Surrogate-model predictions for real and hypothetical materials.

With ML-PBEsol with spin–orbit coupling, we obtain for Ga3Al3Si2 [I4/mmm, tetragonal] a phonon-limited resistivity at 300 K of 9.0 μΩ cm.
With ML-DFT-r2SCAN, we obtain for TmLaO [P4/nmm, tetragonal] a phonon-limited resistivity at 300 K of 52 μΩ cm.
Calculations on ScTl3 [Pm-3m] with ML-DFT-PBEsol yield a phonon-limited resistivity at 300 K of 22.4 μΩ cm.
With ML-DFT-r2SCAN, we obtain for Pd4Y4Se3S [Cmmm, orthorhombic] a phonon-limited resistivity at 300 K of 71 μΩ cm.
With ML-DFT-r2SCAN, we obtain for CuPdLa2 [P21/m, monoclinic] a phonon-limited resistivity at 300 K of 45.5 μΩ cm.
Calculations on ZnV2Ti3 [P4/mmm, tetragonal] with ML-DFT-r2SCAN yield a phonon-limited resistivity at 300 K of 92 μΩ cm.
With ML-DFT-r2SCAN, we obtain for Ca2U3Al3AsPd5 [C2/m, monoclinic] a phonon-limited resistivity at 300 K of 120 μΩ cm.
With ML-DFT-r2SCAN, we obtain for TiNb3 [Fm-3m, cubic] a phonon-limited resistivity at 300 K of 39.0 μΩ cm.
With ML-DFT-r2SCAN, we obtain for Sn7Ge7O10 [I4mm] a phonon-limited resistivity at 300 K of 50 μΩ cm.
With ML-DFT-r2SCAN, we obtain for PdNb8 [Fmmm, orthorhombic] a phonon-limited resistivity at 300 K of 30.8 μΩ cm.
With ML-DFT-r2SCAN, we obtain for GaNb8Te4 [C2/m, monoclinic] a phonon-limited resistivity at 300 K of 132 μΩ cm.
Calculations on Sr8In8NiAs12Rh16 [Im-3m, cubic] with ML-DFT-r2SCAN yield a phonon-limited resistivity at 300 K of 56 μΩ cm.